# Predictions of a model fitted to DFT for materials that may not exist

compound, functional, remark, electron barrier from the first layer into the second [eV]
La0.5Bi0.5Lu0.5Y0.5O3/Ba0.5Sr0.5ZrO3 on BaTiO3(001), an ML model of a dielectric-dependent hybrid + SOC, this method failed a lab check, 0.2
PbTiO3/KTa0.25Nb0.75O3 on AgNbO3(001), an ML model of a dielectric-dependent hybrid + SOC, this method failed a lab check, -0.5
"AgNbO3/PbTiO3 interface, (001) orientation, at the in-plane lattice constant of K0.5Ag0.5NbO3", an ML model of a dielectric-dependent hybrid + SOC, this method failed a lab check, 0.5
LaYO3/Ba0.5Sr0.5Zr0.75Sn0.25O3 on PrScO3(001), an ML model of a dielectric-dependent hybrid + SOC, this method failed a lab check, -1.4
"β-Al0.5In0.25Ga1.25O3/β-AlInxGa1−xO3 (x = 0.25) interface, (010) orientation, at the in-plane lattice constant of β-In0.25Ga1.75O3", an ML model of a dielectric-dependent hybrid + SOC, this method failed a lab check, 0.4
CaSnO3/K0.5Na0.5TaO3 on YInO3(001), an ML model of a dielectric-dependent hybrid + SOC, this method failed a lab check, -0.3
"BaTiO3/BaxSr1−xTiO3 (x = 0.5) interface, (001) orientation, at the in-plane lattice constant of SrTiO3", an ML model of a dielectric-dependent hybrid + SOC, this method failed a lab check, 0.0
"SrSnO3/RbSbO3 interface, (001) orientation, at the in-plane lattice constant of BaSnO3", an ML model of a dielectric-dependent hybrid + SOC, this method failed a lab check, -2.4
"SrTiO3/YAlO3 interface, (001) orientation, at the in-plane lattice constant of PbZr0.25Ti0.75O3", an ML model of a dielectric-dependent hybrid + SOC, this method failed a lab check, 3.0
"β-(InxGa1−x)2O3 (x = 0.25)/β-Al0.25In0.5Ga1.25O3 interface, (010) orientation, at the in-plane lattice constant of β-Al0.25Ga1.75O3", an ML model of a dielectric-dependent hybrid + SOC, this method failed a lab check, 0.2
β-Ga2O3/β-AlGaO3 on β-Al0.5In0.25Ga1.25O3(−201), an ML model of a dielectric-dependent hybrid + SOC, this method failed a lab check, 0.8
"LaScO3/Ca0.5Pb0.5Sn0.75Ge0.25O3 interface, (001) orientation, at the in-plane lattice constant of Sr0.5Ca0.5Zr0.75Ti0.25O3", an ML model of a dielectric-dependent hybrid + SOC, this method failed a lab check, -2.6
"β-Al1.25In0.5Ga0.25O3/β-AlInxGa1−xO3 (x = 0.5) interface, (001) orientation, at the in-plane lattice constant of β-Ga2O3", an ML model of a dielectric-dependent hybrid + SOC, this method failed a lab check, -0.3
"PbSnO3/YScO3 interface, (001) orientation, at the in-plane lattice constant of PbSnO3", an ML model of a dielectric-dependent hybrid + SOC, this method failed a lab check, 2.8
"β-Al1.25Bi0.25Sc0.5O3/β-Al1.5In0.25Ga0.25O3 interface, (001) orientation, at the in-plane lattice constant of β-AlGaO3", an ML model of a dielectric-dependent hybrid + SOC, this method failed a lab check, 0.1
β-Al1.25Ga0.75O3/β-Al0.75In0.25GaO3 on β-Al0.25Ga1.75O3(−201), an ML model of a dielectric-dependent hybrid + SOC, this method failed a lab check, -0.5
"PbTiO3/AgTaO3 interface, (001) orientation, at the in-plane lattice constant of SrSnO3", an ML model of a dielectric-dependent hybrid + SOC, this method failed a lab check, 0.4
"SrxPb1−xSnO3 (x = 0.5)/BaxSr1−xHfO3 (x = 0.5) interface, (001) orientation, at the in-plane lattice constant of Sr0.5Pb0.5TiO3", an ML model of a dielectric-dependent hybrid + SOC, this method failed a lab check, 1.6
"β-AlxIn1−xGaO3 (x = 0.75)/β-(AlxGa1−x)2O3 (x = 0.625) interface, (−201) orientation, at the in-plane lattice constant of β-Al0.75Ga1.25O3", an ML model of a dielectric-dependent hybrid + SOC, this method failed a lab check, 0.6
"Ca0.5Pb0.5Zr0.25Ti0.75O3/KTaxNb1−xO3 (x = 0.5) interface, (001) orientation, at the in-plane lattice constant of AgTa0.25Nb0.75O3", an ML model of a dielectric-dependent hybrid + SOC, this method failed a lab check, -0.4
"KTaxSb1−xO3 (x = 0.25)/BaxPb1−xTiO3 (x = 0.5) interface, (001) orientation, at the in-plane lattice constant of La0.5Y0.5ScO3", an ML model of a dielectric-dependent hybrid + SOC, this method failed a lab check, 1.0
"β-(AlxIn1−x)2O3 (x = 0.75)/β-(AlxGa1−x)2O3 (x = 0.25) interface, (010) orientation, at the in-plane lattice constant of β-Al0.75Ga1.25O3", an ML model of a dielectric-dependent hybrid + SOC, this method failed a lab check, -0.3
Y0.5Bi0.5ScO3/K0.5Ag0.5NbO3 on KTa0.25Sb0.75O3(001), an ML model of a dielectric-dependent hybrid + SOC, this method failed a lab check, -2.1
β-Al1.5Ga0.5O3/β-Al0.25In0.25Ga1.5O3 on β-Al0.75Ga1.25O3(001), an ML model of a dielectric-dependent hybrid + SOC, this method failed a lab check, -1.4
"SrZrO3/PbSnO3 interface, (001) orientation, at the in-plane lattice constant of PbHfS3", an ML model of a dielectric-dependent hybrid + SOC, this method failed a lab check, -1.8
"PbGeO3/SrGeO3 interface, (001) orientation, at the in-plane lattice constant of LaAlO3", an ML model of a dielectric-dependent hybrid + SOC, this method failed a lab check, 0.7
"β-(InxGa1−x)2O3 (x = 0.25)/β-Al0.25In0.25Ga1.5O3 interface, (001) orientation, at the in-plane lattice constant of β-AlIn0.25Ga0.75O3", an ML model of a dielectric-dependent hybrid + SOC, this method failed a lab check, 0.4
"AgSbO3/BaxSr1−xTiO3 (x = 0.5) interface, (001) orientation, at the in-plane lattice constant of Sr0.5Ca0.5TiO3", an ML model of a dielectric-dependent hybrid + SOC, this method failed a lab check, 2.0
"KTaO3/BaxPb1−xHfO3 (x = 0.5) interface, (001) orientation, at the in-plane lattice constant of KTaO3", an ML model of a dielectric-dependent hybrid + SOC, this method failed a lab check, 0.8
"KxAg1−xNbO3 (x = 0.5)/AgTaO3 interface, (001) orientation, at the in-plane lattice constant of SrTiO3", an ML model of a dielectric-dependent hybrid + SOC, this method failed a lab check, 0.8
SrSnO3/SrZrO3 on SrSnO3(001), an ML model of a dielectric-dependent hybrid + SOC, this method failed a lab check, 1.8
"β-AlGaO3/β-Y1.5In0.25Ga0.25O3 interface, (001) orientation, at the in-plane lattice constant of β-Al1.5In0.5O3", an ML model of a dielectric-dependent hybrid + SOC, this method failed a lab check, 0.3